GaAgCd2Se4 (I-4) by ML-HSE06 => estimated energy band gap 1.35 eV